Predictions of a model fitted to DFT for possibly hypothetical materials (not simulated directly):

Task: estimate the ML-r²SCAN result for BiNbSb<sub>3</sub>Ti<sub>11</sub> (space group P2<sub>1</sub>/m).
Answer: single-crystal elastic constant C66 67 GPa

Task: estimate the ML-r²SCAN result for CuSc<sub>6</sub>V (space group P4/mmm).
Answer: single-crystal elastic constant C66 41 GPa

Q: What does ML-r²SCAN give for Hf<sub>2</sub>InMg (space group P4/mmm)?
A: The single-crystal elastic constant C66 is 55 GPa.

Task: estimate the ML-r²SCAN result for Al<sub>5</sub>Ca<sub>4</sub>Ni (space group P4/mmm).
Answer: single-crystal elastic constant C66 51 GPa

Task: estimate the ML-r²SCAN result for As<sub>4</sub>NiPd (space group P2/m).
Answer: single-crystal elastic constant C66 91 GPa

Q: What does ML-r²SCAN give for Al<sub>4</sub>O<sub>8</sub>Si (space group P4<sub>2</sub>/mnm)?
A: The single-crystal elastic constant C66 is 200 GPa.

Task: estimate the ML-r2SCAN+rVV10 result for NbVSeS3 (space group Pm).
Answer: single-crystal elastic constant C66 50 GPa

Task: estimate the ML-r2SCAN+rVV10 result for Cr<sub>2</sub>O<sub>8</sub>Pt (space group C2/m).
Answer: single-crystal elastic constant C66 26 GPa

Task: estimate the ML-r²SCAN result for Sr2Sn5Cr3 (space group P-42m).
Answer: single-crystal elastic constant C66 27 GPa

Task: estimate the ML-r²SCAN result for Mg<sub>2</sub>Ni<sub>6</sub>Si<sub>6</sub>Sn<sub>4</sub>Zn<sub>5</sub> (space group I-4).
Answer: single-crystal elastic constant C66 52 GPa

Task: estimate the ML-r²SCAN result for Y2RhGeSi (space group C2/m).
Answer: single-crystal elastic constant C66 75 GPa

Task: estimate the ML-r²SCAN result for Ca4AuP3 (space group P4/mmm).
Answer: single-crystal elastic constant C66 39 GPa

Q: What does ML-r²SCAN give for Ge<sub>4</sub>YZr<sub>3</sub> (space group I4/mmm)?
A: The single-crystal elastic constant C66 is 56 GPa.

Task: estimate the ML-r²SCAN result for Er<sub>2</sub>In<sub>6</sub>MgRuSn<sub>5</sub> (space group P-4m2).
Answer: single-crystal elastic constant C66 26 GPa

Task: estimate the ML-r2SCAN+rVV10 and r2SCAN result for AsCaMgSbSr (space group Cmc2<sub>1</sub>).
Answer: single-crystal elastic constant C66 38 GPa

Q: What does ML-r2SCAN+rVV10 give for Ag<sub>4</sub>PtSTe<sub>2</sub> (space group P2/m)?
A: The single-crystal elastic constant C66 is 15 GPa.

Q: What does ML-r²SCAN give for CrO<sub>6</sub>Sr<sub>3</sub> (space group Cmc2<sub>1</sub>)?
A: The single-crystal elastic constant C66 is 19 GPa.

Task: estimate the ML-r²SCAN result for FP<sub>3</sub>SiSr<sub>3</sub> (space group C2/c).
Answer: single-crystal elastic constant C66 29 GPa

Q: What does ML-r²SCAN give for Zr2PdCu3Al4 (space group P-4m2)?
A: The single-crystal elastic constant C66 is 65 GPa.

Q: What does ML-r²SCAN give for GeLaY (space group Imm2)?
A: The single-crystal elastic constant C66 is 45 GPa.

Q: What does ML-r²SCAN give for HfIn<sub>2</sub>La<sub>3</sub>Ru<sub>2</sub>Sn (space group Amm2)?
A: The single-crystal elastic constant C66 is 47 GPa.

Q: What does ML-r2SCAN+rVV10 give for Sn(NO3)2 (space group P21/c)?
A: The single-crystal elastic constant C66 is 12 GPa.

Task: estimate the ML-r²SCAN result for NbO<sub>6</sub>Sr<sub>2</sub>Zr (space group C2/m).
Answer: single-crystal elastic constant C66 55 GPa

Task: estimate the ML-r²SCAN result for Mg<sub>8</sub>Mo (space group I4/mmm).
Answer: single-crystal elastic constant C66 23 GPa